Surrogate-model predictions

At the ML-estimated HSE level, an interstitial Na atom neighboring an interstitial H atom in wurtzite AlN shows a complex binding energy (H_i^-1 + Na_i^+1 -> (H_i–Na_i)^0, > 0 is attractive) of 0.93 eV.

At the ML-HSE level, an O-for-S substitution neighboring a Mg-for-Mo substitution in molybdenite (MoS2) in P63/mmc, #194 shows a complex binding energy (Mg_Mo^-2 + O_S^0 -> (Mg_Mo–O_S)^-2, > 0 is attractive) of 0.63 eV.